ML-r²SCAN gives rhodium silicide on InAlP2(001) an interfacial energy of 1.23 J/m2. ML-r²SCAN predicts that W5Si3 on Si(111), with segregated Pt has an interfacial energy of 0.85 J/m2. ML-r²SCAN predicts that NbC on GaAs(110) has an interfacial energy of 0.81 J/m2. ML-r²SCAN predicts that trinickel silicide on gallium antimonide (001) has an interfacial energy of 1.13 J/m2. ML-r²SCAN predicts that Ti2Pd on SiGe(001) has an interfacial energy of 0.08 J/m2. ML-r²SCAN predicts that iridium oxide on silicon(001) has an interfacial energy of -4.95 J/m2. ML-r²SCAN predicts that calcium on β-Ga2O3(100) has an interfacial energy of -6.12 J/m2. ML-r²SCAN gives tantalum diboride on β-Ga2O3(001) an interfacial energy of 1.40 J/m2.